However they are worded, all statements below give machine-learned estimates of the named method's results, not calculations or measurements. Some random noise has been added.

We report the ML-predicted HSE06 total vacancy-dopant binding energy for the SeSn3V complex in Si (remark: all defects neutral) as about 5.0 eV.
Going by ML-predicted HSE06, the defect-pair binding energy (all species neutral, positive for attraction) for interstitial Co paired with the Cu_Si substitutional defect at nearest-neighbour distance in Si should be 1.83 eV.
Turning to the nearest-neighbour configuration of Br occupying one Si site and a single Zr atom replacing Si in SiGe, the ML-predicted HSE06 neutral complex binding energy amounts to about 1.22 eV.
The value we adopt for the ML-predicted HSE06 neutral complex binding energy of the Cu-on-Ge substitution and an interstitial Pt atom in adjacent positions in the SiGe, ordered as zinc blende (the real alloy is random) lattice is 1.7 eV.
Our ML-predicted HSE06 estimate of the pair binding energy for a pair of adjacent defects in germanium comprising the Ta interstitial and Li on the Ge sublattice (remark: all defects neutral) is 2.1 eV.
According to ML-predicted HSE06, the pairwise binding energy for the nearest-neighbour configuration of substitutional Ta and a single Cr atom replacing Si in Si (remark: all defects neutral) equals 2.8 eV.
